All results below come from a machine-learned surrogate that estimates what the named method would give; none is a calculation or measurement. Some random noise has been added.

ML-estimated r2SCAN puts the segregation energy (energy change on moving the dopant from inside the semiconductor to its most stable interface site) for the Al_i defect in the interfacial region of ErAs/Si(001) (remark: an idealized interface) at -3.7 eV.
Estimated best-site segregation energy (interface minus semiconductor interior) for P on a host lattice site at the interface of Ge(001) with an overlayer of Sc5Si3 (Mn5Si3 type) (remark: an idealized interface) (ML-estimated r2SCAN): about -2.1 eV.
With exchange and correlation described by ML-estimated r2SCAN, the bulk-to-interface transfer energy (dopant energy at the best interface site minus that in the semiconductor) for the Li interstitial sitting between the ZrW2 film and the Si(111) surface (remark: an idealized interface) is 0.0 eV.
Estimated solute segregation energy (energy with the dopant at its preferred interface site less that with it in the semiconductor) for Ta3Sn on Si(110) with an interstitial Co atom at the interface (remark: an idealized interface) (ML-estimated r2SCAN): -2.8 eV.
We consider an interstitial Nb atom at the interface of Ge(001) with an overlayer of CoSi2 (fluorite type) (remark: an idealized interface), for which the ML-estimated r2SCAN segregation energy (best interface site versus semiconductor bulk, negative values favour pile-up) is about -3.7 eV.
The best-site segregation energy (interface minus semiconductor interior) that ML-estimated r2SCAN assigns to S substituting for Si at the interface between Pt3Ga and Si(001) (remark: an idealized interface) is -2.2 eV.
System: one Au atom in an interstitial position at the interface that Ge(110) forms with MoSi2 (MoSi2 type) (remark: an idealized interface); functional: ML-estimated r2SCAN; solute segregation energy (energy with the dopant at its preferred interface site less that with it in the semiconductor): -2.2 eV.
Within ML-estimated r2SCAN, the dopant segregation energy for an interstitial B atom at the interface of Si(001) with an overlayer of ZrW2 (relaxed from COD 1540828) (remark: an idealized interface) comes to about -3.5 eV.
We report the ML-estimated r2SCAN best-site segregation energy for one Co atom in an interstitial position at the Ge(001) face beneath a layer of amorphous TiZrO4 (remark: an idealized interface; a learned potential made the glass) as -0.94 eV.
The interface segregation energy (lowest-energy interface site minus semiconductor bulk site) obtained with ML-estimated r2SCAN for N occupying one Si site placed at the Pb (fcc)-on-Si(110) interface (remark: an idealized interface) is about -2.2 eV.
ML-estimated r2SCAN interface segregation energy (lowest-energy interface site minus semiconductor bulk site) for an interface between CaAl2 and Si(111) containing interstitial Ru (remark: an idealized interface): -2.1 eV.
Turning to the amorphous Al2O3/Si(001) heterointerface hosting one Sc atom in an interstitial position (remark: an idealized interface; a learned potential made the glass), the ML-estimated r2SCAN segregation energy (final minus initial energy as the dopant leaves the semiconductor interior for the best interface site) amounts to -3.2 eV.
